# Neural-network predictions for possibly hypothetical materials (not calculations)

Task: estimate the ML-r2SCAN+rVV10 result for HfAlSiOxNy glass (Hf:Al:Si = 56:35:9, O:N = 82:18) (remark: a learned potential made the glass).
Answer: formation energy per atom -3.10 eV atom⁻¹